TcSi3/ZrO2 stack
functional: ML-DFT-r2SCAN
remark: a learned potential made the glass
W_sep (unrelaxed): 1.79 J/m^2

Ni2Mn3O8 (C2/m), at 300 K
functional: ML-r2SCAN+U
phonon thermal conductivity of the isotopically pure crystal: 26.5 W/(m K)

HfCo2ScAl4(211) (I4/mmm, #139)
functional: ML-DFT-r2SCAN
work function φ: 3.96 eV

NbSe2/ML TiS3
functional: ML-r2SCAN+rVV10
Wad (unrelaxed): 0.29 J/m^2